Machine-learning estimates, not calculations

Task: estimate the surrogate HSE06 result for Ge on the Ga sublattice with Re on the Ga sublattice as its nearest neighbour in zinc-blende GaAs.
Answer: binding energy of the pair in charge state 0 0.29 eV

Q: What does estimated HSE06 give for P occupying one O site and Nb at a site normally held by Zn on neighbouring sites in wurtzite ZnO?
A: The charge-neutral pair binding energy is 2.1 eV.

Q: What does ML-estimated HSE06 give for Al substituting for In next to La at an In site in bixbyite In2O3?
A: The energy gain upon Al_In(+1) + La_In(0) → Al_In–La_In(+1) is 0.37 eV.

Task: estimate the ML-predicted HSE06 result for a complex of F on the O site and an extra, interstitial O atom in α-Al2O3.
Answer: fixed-charge binding energy for F_O(+1) + O_i(0) → F_O–O_i(+1) 0.27 eV

Q: What does estimated HSE06 give for Mg substituting for Si in the first coordination shell of the Fe_i defect in silicon?
A: The defect-pair binding energy for Mg_Si(-2) + Fe_i(+1) → Mg_Si–Fe_i(-1) is 1.33 eV.

Q: What does surrogate HSE06 give for the Sc_Ge-Se_Ge complex in SiGe, ordered as zinc blende (the real alloy is random)?
A: The binding energy of the pair in charge state 0 is 0.53 eV.

Task: estimate the ML-HSE06 result for the K interstitial in the first coordination shell of one H atom in an interstitial position in alpha-quartz SiO2 [P3221].
Answer: energy gain upon H_i(+1) + K_i(+1) → H_i–K_i(+2) -0.99 eV

Q: What does surrogate HSE06 give for Mn at a site normally held by Al with interstitial C as its nearest neighbour in wurtzite AlN?
A: The binding energy (positive if they attract) (Mn_Al(-1) + C_i(-2) → Mn_Al–C_i(-3)) is -0.54 eV.

Q: What does ML-predicted HSE06 give for a complex of Cl at an As site and a H atom at an interstitial site in zinc-blende AlAs?
A: The binding energy with the Fermi level at the conduction band's bottom is 0.71 eV.

Task: estimate the ML-predicted HSE06 result for Li on Ga's site next to interstitial Ni in β-Ga2O3.
Answer: energy gain upon Li_Ga(0) + Ni_i(+2) → Li_Ga–Ni_i(+2) 1.48 eV

Task: estimate the surrogate HSE06 result for a single Cl interstitial with the Li_i defect as its nearest neighbour in Si2N2O [Cmc21].
Answer: complex binding energy, Cl_i(0) + Li_i(+1) → Cl_i–Li_i(+1) 0.6 eV

Task: estimate the ML-HSE06 result for substitutional Cd on the Zn site next to a single Nb atom replacing Zn in zinc-blende ZnSe.
Answer: binding energy (positive if they attract) (between neutral defects) 0.11 eV

Task: estimate the ML-predicted HSE06 result for a Na_Ge substitution beside arsenic on the germanium site in α-Ge.
Answer: E_B (neutral) 1.88 eV

Q: What does surrogate HSE06 give for the first-neighbour pair formed by a single Cu interstitial and a single P atom replacing Hf in baddeleyite-type HfO2?
A: The charge-neutral pair binding energy is 2.78 eV.

Q: What does ML-estimated HSE06 give for the Al_Si-N_i complex in 4H-SiC?
A: The binding energy (positive if they attract) (Al_Si(0) + N_i(+1) → Al_Si–N_i(+1)) is 1.39 eV.

Task: estimate the ML-predicted HSE06 result for substitutional Sn on the W site adjacent to the Na_W substitutional defect in bulk 2H-WS2.
Answer: charge-conserving binding energy for Na_W(-1) + Sn_W(0) + h⁺ → Na_W–Sn_W(0) 0.89 eV

Task: estimate the estimated HSE06 result for Re on W's site next to Ti on W's site in bulk 2H-WSe2.
Answer: reaction energy gain for Re_W(+1) + Ti_W(-2) → Re_W–Ti_W(-1) 0.81 eV

Q: What does ML-HSE06 give for Ba occupying one La site with the C_La substitutional defect as its nearest neighbour in hexagonal La2O3?
A: The reaction energy gain for Ba_La(0) + C_La(+2) → Ba_La–C_La(+2) is 1.03 eV.

Task: estimate the surrogate HSE06 result for a single Cd atom replacing Zn immediately neighbouring the Li-on-Zn substitution in InGaZnO4 [P2/m] (an ordered alloy).
Answer: pair binding energy at total charge 0 0.15 eV

Task: estimate the ML-estimated HSE06 result for the Sn_Mg-H_i complex in rock-salt MgO.
Answer: binding energy for E_F pinned at the valence band's top -0.87 eV

Task: estimate the estimated HSE06 result for a nearest-neighbor pair of N on the O site and Be replacing a Sr atom in tetragonal SrTiO3.
Answer: neutral binding energy 0.24 eV

Task: estimate the estimated HSE06 result for a Cl atom occupying a Te site next to F in place of one Te atom in zinc-blende ZnTe.
Answer: binding energy (Fermi level at mid-gap) 0.19 eV

Q: What does ML-HSE06 give for an interstitial Na atom and the F_C substitutional defect side by side in diamond (C)?
A: The neutral binding energy is 5.26 eV.

Task: estimate the estimated HSE06 result for a complex of the V_Si defect and the Ga_N substitutional defect at nearest-neighbour separation in beta-Si3N4.
Answer: binding energy (positive if they attract) (Ga_N(0) + v_Si(-2) → Ga_N–v_Si(-2)) 5.36 eV

Task: estimate the surrogate HSE06 result for In in place of one Ca atom paired with a K interstitial in CaF2 [Fm-3m].
Answer: stabilization energy of the pair in In_Ca(-1) + K_i(+1) → In_Ca–K_i(0) 0.93 eV

Q: What does ML-predicted HSE06 give for the Y_Ga substitutional defect adjacent to a single Cd atom replacing Ga in α-GaN?
A: The binding energy (Fermi level at the conduction band's bottom) is 0.01 eV.

Q: What does ML-estimated HSE06 give for I on the Te site paired with a Cr interstitial in zinc-blende CdTe?
A: The charge-conserving binding energy for I_Te(+1) + Cr_i(+2) → I_Te–Cr_i(+3) is -0.55 eV.

Q: What does ML-predicted HSE06 give for a Sn_In substitution next to a Cu_i interstitial in zinc-blende InP [F-43m]?
A: The binding energy with the Fermi level at the valence band's top is -0.32 eV.

Task: estimate the estimated HSE06 result for a complex of a vacancy on the Zr sublattice and the Mg-on-Hf substitution at nearest-neighbour separation in Hf0.5Zr0.5O2 in hafnia's polar orthorhombic form, with Hf and Zr in alternate (001) planes.
Answer: binding energy (positive if they attract) (Mg_Hf(-2) + v_Zr(0) → Mg_Hf–v_Zr(-2)) 0.71 eV

Task: estimate the ML-HSE06 result for a complex of a germanium atom occupying an indium site and nitrogen at an arsenic site in In0.5Ga0.5As, with In and Ga in alternate (001) planes (the real alloy is mostly random).
Answer: binding energy for E_F pinned at the conduction band's bottom -0.12 eV